These calculated values have been blurred a little, so none is exact.

Evaluating the hole barrier from the first layer into the second for the interface of AgTaO3 with Sr0.5Ca0.5Hf0.5Sn0.5O3, pseudomorphic on AgTaO3(001) with approximate dielectric-dependent hybrid with spin–orbit coupling gives 1.28 eV.
For the interface of CdTe0.125S0.875 with Zn0.25Cd0.75S0.25Se0.75, pseudomorphic on InP(001), the approximate HSE06 with spin–orbit coupling electron barrier from the first layer into the second is 0.27 eV.
Property: transition level above valence band (+2/0); system: the C_O-In_Hf complex in monoclinic HfO2 (remark: the host may rearrange around C_O–In_Hf(+2)); approximate HSE06 hybrid DFT value: 3.31 eV.
According to approximate r2SCAN with HSE06 band edges, the electron barrier for CaSi in contact with InAlP2(001) (remark: this method failed a lab check: a barrier's change between two contacts on one III–V crystal; this method failed a lab check: a barrier's change between two nitrides or other such compounds on Si or Ge) equals 0.59 eV.
The binding energy (positive if they attract) (Al_Zn(+1) + Si_Ga(+1) → Al_Zn–Si_Ga(+2)) that approximate PBE0 assigns to the Al_Zn-Si_Ga complex in InGaZnO4 (P2/m, #10, ordered alloy) is about -0.2 eV.
Note on interstitial H next to interstitial H in α-Al2O3 (R-3c): transition level above valence band (0/-2) with approximate HSE06 hybrid DFT is about 7.1 eV.
For the conduction offset (film less substrate) of I4/mmm Ba3In2O6(001) on P-4m2 AlInP2(100) [zincblende (110)], approximate r2SCAN+rVV10 with HSE06 band edges yields about -1.26 eV.
Approximate r2SCAN meta-GGA predicts the binding energy (positive if they attract) (Bi_Si(+1) + Zn_Si(-2) → Bi_Si–Zn_Si(-1)) for the Bi_Si-Zn_Si complex in diamond cubic Si (Fd-3m, #227) to be about 1.61 eV.
Method: approximate HSE06 hybrid DFT; property: binding energy (positive if they attract) (between neutral defects); structure: the C_Al-La_Al complex in corundum (Al2O3); value: about 0.52 eV.
